Estimates, from a fitted model

For each compound: ML-estimated band-gap energy [eV]; ML-estimated bulk modulus K [gigapascals]; ML-estimated highest zone-centre phonon frequency [cm⁻¹]; ML-estimated thermal conductivity [W/(m K)]; ML-estimated hardness H [HV]
Se0.9S0.1: 1.96 15 366 1.1 67
CaAl0.05B1.95H4O6: 7.35 65 3106 2.2 359
Ag3CsSm3KSe7: 1.79 39 198 0.58 176
Ge0.3Sn0.7Bi4S7: 1.00 40 324 0.66 131
Ga1.73Bi0.27O3: 3.77 160 793 3.1 939
LaMg3P3: 1.12 59 343 3.4 434
CsSn0.7Ge0.3Br3: 1.90 17 167 0.42 73
Li2Ni3P4S14: 1.77 30 629 3.2 302
Cs1.5Rb0.5PbBr3Cl3: 2.38 11 274 0.39 64
CaMnPb2O6: 1.39 120 656 1.7 633
cubic Ba0.76Pb0.24O (space group Fm-3m, #225): 3.10 70 303 1.1 322
triclinic CuP15 (space group P-1, #2): 1.31 29 574 5.6 479
tetragonal ZnGa1.98In0.02Se4 (space group I-42m, #121): 2.34 48 262 3.7 303
tetragonal CuIn0.87Ga0.13Se2 (space group I-42d, #122): 1.06 57 232 3.7 236
Li0.5K1.5Te: 2.86 17 280 1.5 58
Na6BeZn4Ge9Se26: 2.45 26 411 0.9 253
HgSnAgNO6: 2.77 62 1188 1.1 204
cubic Cs2AgBiBr5.9I0.1 (space group Fm-3m, #225): 2.15 24 179 0.34 74
AgAsLu2S10: 2.19 38 471 1.0 266
CdICl: 4.20 20 211 0.9 51
BeSe0.6S0.4: 3.93 100 599 42 558
NdTlS2: 2.06 44 238 1.2 167
ZrKAsF5: 3.03 22 622 1.4 246
Ba6Ag4.8Sn2.2S16: 2.04 45 367 0.58 218